# ML estimates for known or invented materials

Compound & Symmetry & System & Functional & Remark & Result \\
\hline
erbium monosilicide on a 4H-SiC (000$\bar{1}$) substrate & - & - & ML-r2SCAN & - & interface energy 2.0 J/m² \\
SrScMg2 & P4/mmm & - & ML-r2SCAN & - & plasma frequency 3.6 eV \\
ZnGe$_{6}$As$_{6}$N$_{2}$O$_{28}$ & Pm, no. 6 & (010) face & ML-r2SCAN+rVV10 & - & ionization potential 8.2 eV \\
SrTi$_{0.5}$Zr$_{0.5}$O$_{3}$/BiSc$_{0.25}$Al$_{0.75}$O$_{3}$ on SrTiO$_{3}$(001) & - & - & an ML model of a dielectric-dependent hybrid+SOC & this method failed a lab check & electron barrier from the first layer into the second -0.7 eV \\
Tl$_{2}$SiTe$_{4}$ & P2$_{1}$/c, no. 14 & Tl–Si antisite pair, charge: 0 & ML-r2SCAN+rVV10 & - & energy to exchange two nearby atoms 1.7 eV \\
Y5TeSe4 & C2/m & - & ML-r2SCAN & - & estimated band gap 0.0 eV \\
β-In0.25Ga1.75O3/β-Al1.5In0.5O3 on β-Ga2O3(001) & - & - & an ML model of a dielectric-dependent hybrid+SOC & this method failed a lab check & electron barrier from the first layer into the second 1.0 eV \\
Ag$_{2}$S$_{4}$Tl$_{2}$U(20-1) surface & C2/m & from the bulk band edges & ML-HSE06 & - & ionization potential 4.9 eV \\